Properties predicted by machine learning for possibly hypothetical materials:

ML-r²SCAN, quasi-harmonic to first order run on TaNi6Ge3Pt15 (space group Pca21) finished: mean linear thermal expansion coefficient at 300 K from r2SCAN = 10.0 ×10⁻⁶ K⁻¹
ML-r²SCAN, quasi-harmonic to first order run on Zr2ScTiZn2Au2 (space group Pmmm) finished: mean linear thermal expansion coefficient at 300 K from r2SCAN = 11.1 ×10⁻⁶ K⁻¹
ML-r²SCAN, quasi-harmonic to first order run on Al2SbP (space group I-42d) finished: mean linear thermal expansion coefficient at 300 K from r2SCAN = 4.3 ×10⁻⁶ K⁻¹
ML-DFT (r2SCAN) run on LaNi2Ga2 (space group Fddd) finished: average linear thermal expansion coefficient at 300 K = 12.1 ×10⁻⁶ K⁻¹
ML-DFT (r2SCAN) run on chromium(III) nitride (space group Fm-3m) finished: average linear thermal expansion coefficient at 300 K = 5.6 ×10⁻⁶ K⁻¹
ML-DFT (r2SCAN) run on CrSi (space group P213) finished: average linear thermal expansion coefficient at 300 K = 9.8 ×10⁻⁶ K⁻¹
ML-r²SCAN+rVV10, quasi-harmonic to first order run on CuMgGe2O6 (space group P-1) finished: mean linear thermal expansion coefficient at 300 K from r2SCAN = 7.6 ×10⁻⁶ K⁻¹
ML-r²SCAN, quasi-harmonic to first order run on Y5ZnMn2 (space group Pnma) finished: mean linear thermal expansion coefficient at 300 K from r2SCAN = 12.0 ×10⁻⁶ K⁻¹